At the ML-r2SCAN+rVV10 level, amorphous Al0.52Si0.29Y0.19ON0.43 (remark: a learned potential made the glass) shows a density ρ of 3.49 g/cm³.
According to ML-r2SCAN+rVV10, amorphous Si0.55Al0.27Ta0.18O1.57N0.26 (remark: a learned potential made the glass) has a density ρ of 3.74 g/cm³.
At the ML-r2SCAN+rVV10 level, amorphous Sr61Si39 oxide (remark: a learned potential made the glass) shows a density ρ of 3.89 g/cm³.
At the ML-r2SCAN+rVV10 level, amorphous Te51Si22Al16Hf11 oxide (remark: a learned potential made the glass) shows a density ρ of 4.90 g/cm³.